Machine-learning estimates, not calculations

compound	system	functional	remark	result
sinoite (Si2N2O)	tantalum–nitrogen complex (Ta_Si–N_O)	ML-estimated HSE06 hybrid DFT	shallow levels aren't counted	(0/-) level relative to the valence band maximum 5.45 eV
tetragonal rutile SnO2	magnesium–cadmium complex (Mg_Sn–Cd_Sn)	ML-predicted HSE06 hybrid DFT	shallow levels aren't counted	(-/2-) level relative to the valence band maximum 1.51 eV